Predictions of a model fitted to DFT for known or invented materials (not simulated directly)

When the Ti(0001)/VB(111) interface is calculated with ML-r2SCAN+rVV10 (remark: this method failed a lab check), the ideal work of separation (W_sep) is 5.24 J/m2.
We ran ML-r2SCAN+rVV10 on the Bi(0001)/C-terminated MoC(0001) interface (remark: this method failed a lab check) and found that its ideal work of separation (W_sep) is 1.64 J/m2.
We ran ML-r2SCAN+rVV10 on the Pt(001)/YAlO3(100) interface (remark: this method failed a lab check) and found that its ideal work of separation (W_sep) is 1.57 J/m2.
When the Ir(111)/MoSi2(110) interface is calculated with ML-r2SCAN+rVV10 (remark: this method failed a lab check), the ideal work of separation (W_sep) is 5.07 J/m2.
We ran ML-r2SCAN+rVV10 on the K(110)/MgF2(100) interface (remark: this method failed a lab check) and found that its ideal work of separation (W_sep) is 0.23 J/m2.
We ran ML-r2SCAN+rVV10 on the Ta(110)/TaB(101) interface (remark: this method failed a lab check) and found that its ideal work of separation (W_sep) is 4.90 J/m2.
We ran ML-r2SCAN+rVV10 on the Al(111)/B-terminated NbB2(0001) interface (remark: this method failed a lab check) and found that its ideal work of separation (W_sep) is 2.72 J/m2.
When the RuAl(110)/ZnO(10−10) interface is calculated with ML-r2SCAN+rVV10 (remark: this method failed a lab check), the ideal work of separation (W_sep) is 1.92 J/m2.
When the Pd(001)/PdSi(011) interface is calculated with ML-r2SCAN+rVV10 (remark: this method failed a lab check), the ideal work of separation (W_sep) is 4.03 J/m2.
When the Mg(0001)/ZnO(10−10) interface is calculated with ML-r2SCAN+rVV10 (remark: this method failed a lab check), the ideal work of separation (W_sep) is 1.65 J/m2.
When Ba(110) on V2C(111) (ζ-Fe2N structure) is calculated with ML-r2SCAN+rVV10 (remark: this method failed a lab check), the ideal work of separation (W_sep) is 1.85 J/m2.
When the CuZn(110)/Ta2Si(101) interface is calculated with ML-r2SCAN+rVV10 (remark: this method failed a lab check), the ideal work of separation (W_sep) is 3.48 J/m2.
We ran ML-r2SCAN+rVV10 on the Al3Sc(111)/LaGaO3(010) interface (remark: this method failed a lab check) and found that its ideal work of separation (W_sep) is 2.50 J/m2.
When the Tl(0001)/YF3(111) interface is calculated with ML-r2SCAN+rVV10 (remark: this method failed a lab check), the ideal work of separation (W_sep) is 0.35 J/m2.
We ran ML-r2SCAN+rVV10 on the V(110)/CoO-terminated PtCoO2(01−11) interface (remark: this method failed a lab check) and found that its ideal work of separation (W_sep) is 4.78 J/m2.
When the CuAu(101)/polar orthorhombic hafnia-structured HfO2(110) interface is calculated with ML-r2SCAN+rVV10 (remark: this method failed a lab check), the ideal work of separation (W_sep) is 1.24 J/m2.
We ran ML-r2SCAN+rVV10 on the Mo(110)/C54-structured TiSi2(010) interface (remark: this method failed a lab check) and found that its ideal work of separation (W_sep) is 4.31 J/m2.
We ran ML-r2SCAN+rVV10 on the NiAl(110)/IrO2(101) interface (remark: this method failed a lab check) and found that its ideal work of separation (W_sep) is 3.06 J/m2.
We ran ML-r2SCAN+rVV10 on the Ti(0001)/BaWO4(101) interface (remark: this method failed a lab check) and found that its ideal work of separation (W_sep) is 1.39 J/m2.
When the CuZn(110)/MoO3(100) interface is calculated with ML-r2SCAN+rVV10 (remark: this method failed a lab check), the ideal work of separation (W_sep) is 0.82 J/m2.
When the Al3Sc(111)/LiNbO3(11−20) interface is calculated with ML-r2SCAN+rVV10 (remark: this method failed a lab check), the ideal work of separation (W_sep) is 1.39 J/m2.
When Ca(001) on HfSi2(101) (C49 structure) is calculated with ML-r2SCAN+rVV10 (remark: this method failed a lab check), the ideal work of separation (W_sep) is 1.98 J/m2.
We ran ML-r2SCAN+rVV10 on Mo(110) on BiOCl(001) (matlockite structure) (remark: this method failed a lab check) and found that its ideal work of separation (W_sep) is 0.78 J/m2.
When Tl(0001) on WSi2(001) (molybdenum disilicide structure) is calculated with ML-r2SCAN+rVV10 (remark: this method failed a lab check), the ideal work of separation (W_sep) is 1.42 J/m2.
When Fe(110) on C-ended Ti3AlC(111) (antiperovskite structure) is calculated with ML-r2SCAN+rVV10 (remark: this method failed a lab check), the ideal work of separation (W_sep) is 4.94 J/m2.
When the CuAu(101)/C-terminated WC(0001) interface is calculated with ML-r2SCAN+rVV10 (remark: this method failed a lab check), the ideal work of separation (W_sep) is 3.34 J/m2.
When the Pt(111)/Ni2B(112) interface is calculated with ML-r2SCAN+rVV10 (remark: this method failed a lab check), the ideal work of separation (W_sep) is 4.16 J/m2.
When Bi(0001) on Sr-ended SrMoO3(001) (cubic perovskite structure) is calculated with ML-r2SCAN+rVV10 (remark: this method failed a lab check), the ideal work of separation (W_sep) is 0.70 J/m2.
When Cu(001) on NiSi(111) (MnP structure) is calculated with ML-r2SCAN+rVV10 (remark: this method failed a lab check), the ideal work of separation (W_sep) is 3.15 J/m2.
When Sb(0001) on Sr-ended SrHfO3(010) (orthorhombic perovskite structure) is calculated with ML-r2SCAN+rVV10 (remark: this method failed a lab check), the ideal work of separation (W_sep) is 0.36 J/m2.
When La(111) on ZnF2(110) (rutile structure) is calculated with ML-r2SCAN+rVV10 (remark: this method failed a lab check), the ideal work of separation (W_sep) is 2.00 J/m2.
We ran ML-r2SCAN+rVV10 on the Cd(0001)/VSi-terminated V3Si(001) interface (remark: this method failed a lab check) and found that its ideal work of separation (W_sep) is 2.22 J/m2.